Task: estimate the ML-r²SCAN+rVV10 result for the Bi (0001)/La-terminated La2SiO5 (010) interface (remark: this method failed a lab check).
Answer: contact angle 79 degrees